Surrogate-model predictions

Crystal & Symmetry & System & Functional & Remark & Result \\
\hline
β-Si3N4 & - & Sc on Si's site next to interstitial Li & ML-HSE06 & shallow levels aren't counted & 0/-2 level relative to the VBM 5.16 eV \\
rhombohedral LaAlO3 & R-3c & nearest-neighbour pair of the V_O defect and B substituting for Al & surrogate HSE06 & shallow levels aren't counted & transition level above valence band (+2/+1) 3.9 eV \\
argutite (GeO2) & - & C_O-Fe_Ge pair & ML-predicted HSE06 & - & complex binding energy with E_F at mid-gap 1.55 eV \\
rutile TiO2 & - & iron replacing a titanium atom next to indium in place of one titanium atom & ML-predicted HSE06 & shallow levels aren't counted & E_C − ε(-2/-3) 0.19 eV \\
c-In2O3 & - & single K interstitial paired with substitutional Y on the In site at nearest-neighbour distance & surrogate HSE06 & - & binding energy (positive if they attract) (between neutral defects) 0.06 eV \\
α-quartz SiO2 & - & Zn on Si's site next to Zr on Si's site & surrogate HSE06 & - & binding energy (positive if they attract) (Zn_Si(+1) + Zr_Si(0) → Zn_Si–Zr_Si(+1)) 0.58 eV \\
β-Ga2O3 & - & Li_Ga-Co_i complex & ML-estimated HSE06 & shallow levels aren't counted & 0/-1 level, VBM-referenced 3.54 eV \\
sapphire (Al2O3) & - & Cl_O-Mn_i complex & ML-estimated HSE06 & - & binding energy for Cl_O(+1) + Mn_i(+4) → Cl_O–Mn_i(+5) -1.33 eV \\
wurtzite ZnO & P63mc & nearest-neighbour configuration of a single Mn interstitial and an extra Mn atom between lattice sites & estimated HSE06 & - & fixed-charge binding energy (q = +4) -0.97 eV \\
WSe2 & P63/mmc & titanium migration by the interstitial mechanism, bulk 2H, charge +2 & surrogate HSE06 & - & migration barrier 1.57 eV \\
AlAs & - & N_As + V_As complex in charge state -1, zinc-blende & ML-r2SCAN & - & migration barrier 2.95 eV \\
4H-SiC & - & complex of the Mg-on-Si substitution and B at a site normally held by C at nearest-neighbour separation & ML-HSE06 & - & binding energy (positive if they attract) (B_C(-1) + Mg_Si(0) → B_C–Mg_Si(-1)) 1.14 eV \\
polar orthorhombic HfO2 & Pca21 & Be at an interstitial site adjacent to substitutional B on the Hf site & ML-predicted HSE06 & shallow levels aren't counted & transition level for -2/-3 relative to the VBM 5.45 eV \\
ZrO2 & - & K_int, q = +1, tetragonal & ML-estimated r2SCAN & - & long-range migration barrier 1.7 eV \\
Cu2O & Pn-3m & Re on Cu's site next to interstitial Li & ML-estimated HSE06 & - & energy lowering upon pairing, Re_Cu(0) + Li_i(0) → Re_Cu–Li_i(0) 0.24 eV \\
rutile SnO2 & - & magnesium on the tin site beside substitutional boron on the tin sublattice & surrogate HSE06 & - & binding energy for all-neutral constituents 1.43 eV \\